| Formula | Symmetry | System | Theory | Lattice thermal diffusivity (D_lat) [mm²/s] |
|---|---|---|---|---|
| BaAuP | No. 198 | evaluated at temperature T = 300 K | ML-r2SCAN+rVV10 | 1.3 |